| Compound | Symmetry | System | Theory | Remark | Result |
|---|---|---|---|---|---|
| Tl2CdTe2 | P21/c | - | ML-r2SCAN+rVV10 | - | bulk modulus 23.3 GPa |
| Ta2VO6 | Pbcn | - | ML-r2SCANh | - | static dielectric constant 19.9 |
| Y2SeAs(10-11) | P-6m2 | - | ML-DFT-PBEsol | - | surface energy 1.06 J/m2 |
| CaCuScTe2Se | Cmcm | - | ML-DFT-r2SCAN | - | formation energy -1.36 eV/atom |
| Zr2Ta3AgN3 | P-3m1 | - | ML-r2SCAN, quasi-harmonic to first order | - | mean linear thermal expansion at 300 K by r2SCAN 7.1 10⁻⁶/K |
| C12H8FN3 | P-1 | paired N-on-H and H-on-N antisites, charge: 0 | ML-DFT-r2SCAN | - | energy to exchange two nearby atoms 0.43 eV |
| thortveitite-type Cd2V2O7 | - | - | ML-DFT-HSE06 | - | estimated band gap 3.99 eV |
| Fe2ZrGa | Pmma | - | ML-DFT-r2SCAN | - | phonon-limited resistivity at 300 K 61 μΩ cm |
| non-crystalline lanthanum zirconium hafnium oxynitride (Zr/(La+Zr+Hf) = 0.29, Hf/(La+Zr+Hf) = 0.25, N/(N+O) = 0.95) | - | - | ML-r2SCAN with HSE06's shift | a learned potential made the glass; this method failed a lab check | estimated Tauc gap 2.70 eV |
| Mn3Si2O8 | P21/c | (101) surface, from the bulk band edges | ML-r2SCAN+U | - | ionization energy 6.40 eV |
| NbB on top of β-Ga2O3(-201) | - | - | ML-r2SCAN with HSE06 band edges | this method failed a lab check | electron barrier -0.07 eV |
| Li2Pt(OH)6 | P-3 | - | ML-DFT-HSE06 | - | estimated band gap 4.55 eV |
| BaSr3SbAsO | I-4m2 | - | ML-DFT-r2SCAN | - | estimated band gap 1.22 eV |
| KZnSbS3(10-1) | P21/m | - | ML-r2SCAN+rVV10 | - | ionization energy 4.35 eV |
| Cu3ZnZrWO9 | P63mc | - | ML-DFT-r2SCAN | - | static dielectric constant 21.1 |
| ScBiF6 | R-3 | - | ML-DFT-r2SCAN | - | estimated band gap 5.68 eV |